Surrogate-model predictions (not simulated directly):

[an ML model of the study of adsorption in HSE06+D4 (starting from r²SCAN's structures)] MoNi3Al2 (space group P-3m1), (11-20) surface: HSE06+D4 adsorption energy of hydrogen = -0.96 eV
[an ML model of the study of adsorption in HSE06 (starting from r²SCAN's structures)] (0001) N3 Si1 Ta4 surface (space group P6_3/mmc, No. 194): OH adsorption energy (HSE06) = -1.34 eV
[an ML model of the study of adsorption in HSE06 (starting from r²SCAN+rVV10's structures)] (105) Hf1 Ra2 S4 surface (space group I4/mmm, No. 139): H2O adsorption energy (HSE06) = -0.77 eV
[an ML model of the study of adsorption in HSE06 (starting from r²SCAN's structures)] (130) Cu1 Ga1 Se1 surface (space group Cmcm, No. 63): hydrogen adsorption energy calculated with the HSE06 hybrid functional = 0.45 eV
[an ML model of the study of adsorption in HSE06 (starting from r²SCAN's structures)] (010) O9 P3 W1 surface (space group Cc, No. 9): hydrogen adsorption energy calculated with the HSE06 hybrid functional = -0.78 eV
[ML-RPBE] (112) Co1 Cr1 Fe2 Mn28 surface (space group I4/m, No. 87): adsorption energy of COOH calculated with the RPBE functional = -1.28 eV
[ML-r2SCAN] (103) C2 Mg1 Ti2 surface (space group Immm, No. 71): meta-GGA (r2SCAN) adsorption energy for *F = -2.57 eV
[an ML model of the study of adsorption in HSE06 (starting from r²SCAN's structures)] MnSnSb2O8 (space group Cmmm), (021) surface: CO adsorption energy (HSE06) = -0.59 eV
[ML-BEEF-vdW, on RPBE's structures] BeB2 (space group P6/mmm), (11-21) surface: E_ads(O) from BEEF-vdW = -1.53 eV
[ML-RPBE] Mg4Ta6Mo6In2N9 (space group C2/m), (001) surface: E_ads(O) from RPBE = -0.25 eV
[ML-RPBE] (0001) Ni1 Pd9 Sn2 surface (space group P-3m1, No. 164): adsorption energy of CO calculated with the RPBE functional = -1.35 eV
[ML-RPBE] (111) O5 Ru1 Y5 surface (space group P4/nmm, No. 129): E_ads(H) from RPBE = -0.75 eV
[ML-RPBE] (001) Ga5 Ti3 surface (space group Pmmm, No. 47): E_ads(S) from RPBE = -1.70 eV
[ML-RPBE] (112) Ag1 Te5 surface (space group Cm, No. 8): adsorption energy of OH calculated with the RPBE functional = 0.89 eV
[an ML model of the study of adsorption in HSE06 (starting from r²SCAN's structures)] (201) Sr4 Zr3 surface (space group Cmmm, No. 65): hydrogen adsorption energy calculated with the HSE06 hybrid functional = -0.95 eV
[an ML model of the study of adsorption in HSE06 (starting from r²SCAN+rVV10's structures)] (100) Au2 Ba1 Si1 Sn1 surface (space group P4/nmm, No. 129): CO adsorption energy (HSE06) = -0.68 eV
[ML-RPBE] (111) Ni7 Re1 surface (space group Fm-3m, No. 225): adsorption energy of CO calculated with the RPBE functional = -1.70 eV
[ML-BEEF-vdW, on RPBE's structures] (101) Al1 V7 surface (space group I4/mmm, No. 139): E_ads(H) from BEEF-vdW = -0.86 eV
[ML-r2SCAN] (001) Ba1 P1 Ru1 surface (space group P4/nmm, No. 129): meta-GGA (r2SCAN) adsorption energy for *F = -2.62 eV
[ML-RPBE] (11-20) Al1 C1 Ga1 La3 Ti3 surface (space group P-62m, No. 189): E_ads(N) from RPBE = -2.42 eV
[an ML model of the study of adsorption in HSE06 (starting from r²SCAN's structures)] (105) C5 Gd4 Ta6 Te6 surface (space group I4mm, No. 107): oxygen adsorption energy calculated with the HSE06 hybrid functional = -1.82 eV
[an ML model of the study of adsorption in HSE06 (starting from r²SCAN+rVV10's structures)] (310) Ca3 Ga8 Pd3 surface (space group C2/m, No. 12): hydrogen adsorption energy calculated with the HSE06 hybrid functional = -0.29 eV
[ML-RPBE] Sc2VPt9 (space group P4/mmm), (221) surface: E_ads(S) from RPBE = -1.97 eV
[ML-RPBE] Ru3S (space group Cmcm), (112) surface: E_ads(C) from RPBE = 1.57 eV
[ML-RPBE] (100) Ba2 N2 Zn1 surface (space group Ibam, No. 72): E_ads(H) from RPBE = -0.40 eV
[ML-r2SCAN] (212) Fe1 Pt9 Rh2 surface (space group P4/mmm, No. 123): meta-GGA (r2SCAN) adsorption energy for *F = -0.05 eV
[ML-RPBE] MgZnIn2 (space group F-43m), (311) surface: E_ads(H) from RPBE = 0.33 eV
[an ML model of the study of adsorption in HSE06+D4 (starting from r²SCAN's structures)] Ti4Sc2HfN (space group P-3m1), (01-11) surface: HSE06-D4 adsorption energy of CH3 = -0.75 eV
[an ML model of the study of adsorption in HSE06 (starting from r²SCAN's structures)] (301) Be1 Mg3 Te4 surface (space group I-42m, No. 121): chlorine adsorption energy calculated with the HSE06 hybrid functional = -0.19 eV
[ML-RPBE] (100) Fe2 Pa3 Pd3 surface (space group C2/m, No. 12): E_ads(N) from RPBE = -1.68 eV
[ML-RPBE] (001) N17 V1 Zr14 surface (space group P2_12_12, No. 18): E_ads(O) from RPBE = -0.49 eV
[an ML model of the study of adsorption in HSE06 (starting from r²SCAN's structures)] Ta6Zn3Si2S20O8 (space group P2/c), (11-1) surface: hydrogen adsorption energy calculated with the HSE06 hybrid functional = -0.13 eV